Surrogate-model predictions

Calculations on Pnnm CrB4(100) on Pm-3m NbRh3(110) with ML-r2SCAN+rVV10 yield a work of interfacial separation of 5.44 J m⁻². Calculations on LaBi(100) on a Ti5Si4(001) substrate with ML-r2SCAN+rVV10 yield a work of interfacial separation of 1.84 J m⁻². With ML-r2SCAN+rVV10, we obtain for NaF(100) on a Ba3SiO5(001) substrate a work of interfacial separation of 0.39 J m⁻². Calculations on ZrMo2O8(20-1) on a PrBr3(10-10) substrate with ML-r2SCAN+rVV10 yield a work of interfacial separation of 0.49 J m⁻². With ML-r2SCAN+rVV10, we obtain for P-6m2 WN(0001) on I4/mcm Mo5Si3(110) a work of interfacial separation of 6.11 J m⁻². Calculations on Pm-3m ZrRu(100) on P42/mnm Ti2N(110) with ML-r2SCAN+rVV10 yield a work of interfacial separation of 4.82 J m⁻². With ML-r2SCAN+rVV10, we obtain for Al(100) on a CsBr(110) substrate (remark: this method failed a lab check: work of separation) a work of interfacial separation of 0.27 J m⁻². With ML-r2SCAN+rVV10, we obtain for Na(110) deposited on Co2Si-structured Ni2Si(210) (remark: this method has passed no lab check, and failed one on pairs that react) a work of separation (WoS) of 1.54 J m⁻². With ML-r2SCAN+rVV10, we obtain for Al(111) on a Co2FeGa(111) substrate a work of interfacial separation of 4.23 J m⁻². Calculations on IrO2(100) on an YN(100) substrate with ML-r2SCAN+rVV10 (remark: this method failed a lab check: work of separation) yield a work of interfacial separation of 1.67 J m⁻². Calculations on SrGa4(112) on a ZnIn2Te4(100) substrate with ML-r2SCAN+rVV10 (remark: this method failed a lab check: work of separation) yield a work of interfacial separation of 0.76 J m⁻². With ML-r2SCAN+rVV10, we obtain for MnAl(001) on a Ru2B3(10-12) substrate a work of interfacial separation of 4.62 J m⁻².